# ML estimates for materials that may not exist (not simulated directly)

We ran ML-r2SCAN on a learned potential's paths on Cs_i migration in CsZnAs (P-6m2) (path: the easiest) and found that its migration barrier is 0.21 eV. When O vacancy migration in K2Cr3O10 (P2_1/c) (ion charge: -2, path: the easiest) is calculated with ML-HSE06 on a learned potential's paths, the migration barrier is 0.60 eV.